Compound & Symmetry & Method & ν \\
\hline
Al3B2 & P4/mbm, #127 & ML-r²SCAN & 0.217 \\